Ba2Pd6SiIn (C2/m)
functional: ML-r2SCAN meta-GGA
interband ε_2 averaged over 800–2500 nm: 23

ThCo2Si2 (I4/mmm)
functional: ML-r2SCAN meta-GGA
interband ε_2 averaged over 800–2500 nm: 20

Ni5Ir4 (I4/mmm)
functional: ML-r2SCAN meta-GGA
interband ε_2 averaged over 800–2500 nm: 88

Sc3PbB (Pm-3m)
functional: ML-r2SCAN meta-GGA
interband ε_2 averaged over 800–2500 nm: 19